Properties predicted by machine learning for known or invented materials (not simulated directly).

## TiHTeCl (R3m, no. 160)
ML-r2SCAN+rVV10 results
estimated E_gap: 1.00 eV

## BaHf2O5(10-1) (C2, no. 5)
ML-RPBE results
Ead of H using RPBE: 0.98 eV

## GaPO4(01−12)/Rh(001) interface
ML-r2SCAN+rVV10 with HSE06 band edges results
n-type Schottky barrier height: 2.71 eV

## La3Mg7Ta14H3N32(110) (I-4m2, no. 119), from the bulk band edges
ML-HSE06 results
ionization energy: 5.02 eV

## Co4Ni3Pt (P-6m2, no. 187)
ML-r2SCAN results
ΔEf: -0.01 eV/atom

## KBa15Sr7GdAs16 (P1)
ML-r2SCAN results
static dielectric constant κ: 20.3

## Ag3AsS4 (Pmn21), Br on S's site
ML-r2SCAN with HSE06 band edges results
remark: further charges may be stable
acceptor ionization energy (-/0): 0.90 eV

## BaNi2(AsO4)2 (P-1, no. 2)
ML-HSE06 results
estimated E_gap: 4.71 eV

## Cs2TlInF6 (R3, no. 146)
ML-r2SCAN results
mh: 2.05 m₀

## Pu10Ge10Br2Cl3 (P-1)
ML-HSE06 results
estimated E_gap: 0.00 eV

## ThSnSi2O8 (I-4m2)
ML-r2SCAN results
ΔEf: -2.96 eV/atom

## La2MgFeO6 (C2/m, no. 12)
ML-r2SCAN results
estimated E_gap: 0.57 eV

## crystalline Ta3WN4 in contact with a-Al2O3
ML-r2SCAN results
remark: a learned potential made the glass
unrelaxed work of separation: 1.09 J/m^2

## amorphous Zn0.8Ba0.2O1 on Ge
ML-r2SCAN with hybrid band edges results
remark: a learned potential made the glass; this method failed a lab check
conduction-band edge of Zn0.8Ba0.2O1 above that of Ge: 0.65 eV

## amorphous tin aluminum magnesium oxide (Al/(Sn+Al+Mg) = 0.22, Mg/(Sn+Al+Mg) = 0.13)
ML-r2SCAN results
remark: a learned potential made the glass
DC dielectric constant: 13.2

## LaZn(110) deposited on BeS(110)
ML-r2SCAN+rVV10 with HSE06 band edges results
remark: this method failed a lab check
n-type Schottky barrier height: 1.08 eV

## Au2Mn3 (C2/m)
ML-r2SCAN results
shear elastic modulus: 41.0 GPa

## Ca3NiSi3 (C2/m, no. 12)
ML-r2SCAN results
free-carrier plasma frequency: 2.86 eV

## Be3Sb2 (P213, no. 198)
ML-r2SCAN+rVV10 results
bulk modulus B0: 68 GPa

## Tb3ONSe2 (C2/m, no. 12), substitutional zirconium impurity at the terbium site
ML-r2SCAN with HSE06 band edges results
remark: further charges may be stable; 4f levels left out
ε(0/+) − Ev: 2.74 eV

## Ca3(HoO3)2 (R-3c, no. 167)
ML-G0W0 with spin-orbit coupling results
remark: 4f levels left out
estimated E_gap: 6.32 eV

## ZnCdInRh3O7F17 (Pca21, no. 29)
ML-r2SCAN+rVV10 results
average electron effective mass: 25.4 m₀

## La5Zn3Cd2O20 (I41md, no. 109)
ML-r2SCAN+U results
free-carrier plasma frequency: 0.80 eV

## TaCd3Fe3SiPdO14 (P321, no. 150)
ML-r2SCAN+U results
remark: without LO-TO splitting
maximum zone-center phonon frequency (no LO-TO splitting): 901 cm⁻¹